Machine-learning estimates for known or invented materials (not simulated directly).

ML-r2SCAN predicts that KVO2(SeO4) (P212121) (at 300 K) has a heat-capacity-weighted anharmonic linewidth-to-frequency ratio in percent of 4.7.

ML-r²SCAN+rVV10 gives triclinic UGeCl$_{10}$ (P$\bar{1}$) a valence-band separation E$_{v1}$ − E$_{v2}$ within the VBM spin channel of 0.03 eV.

ML-r²SCAN+U gives trigonal MnFeAg$_2$O$_4$ (P$\bar{3}$m1) a pressure coefficient of the band gap dE_g/dP of -2 meV/GPa.

ML-r²SCAN+rVV10 gives Fr5AgSb2 (R-3m) (at 300 K) a κ$_L$ along c of 0.4 W/(m K).